Estimated by a model fitted to DFT

At the ML-predicted r2SCAN+rVV10 level, a MnPd(110) (P4/mmm)/YGa2(0001) (P6/mmm) junction shows an interfacial work of separation of 2.94 J/m^2.
According to ML-predicted r2SCAN+rVV10, P6222 TaGe2(0001) on Pnnm Pd2B(101) has an interfacial work of separation of 2.76 J/m^2.
At the ML-predicted r2SCAN+rVV10 level, a Ba2HfS4(001) (I4/mmm)/Cu3VSe4(100) (P-43m) junction shows an interfacial work of separation of 0.77 J/m^2.
According to ML-predicted r2SCAN+rVV10, P213 CoSi(110) on P63/mmc Lu(10-11) has an interfacial work of separation of 3.85 J/m^2.
At the ML-predicted r2SCAN+rVV10 level, an Al(111) coating on Si-terminated Ti3SiC2(0001) (312 MAX structure) (remark: this method has passed no lab check, and failed one on pairs that react) shows an interfacial work of separation of 2.3 J/m^2.
According to ML-predicted r2SCAN+rVV10, Pm-3m YbIn(110) on P63/mmc Ti(10-10) has an interfacial work of separation of 2.85 J/m^2.
According to ML-predicted r2SCAN+rVV10, a Cu(111) (Fm-3m)/CdSe(0001)B (P6_3mc) junction (remark: this method failed a lab check: work of separation) has an interfacial work of separation of 1.48 J/m^2.
According to ML-predicted r2SCAN+rVV10, a Pd(111) coating on TiSi2(111) (C49 structure) (remark: this method has passed no lab check, and failed one on pairs that react) has an interfacial work of separation of 4.1 J/m^2.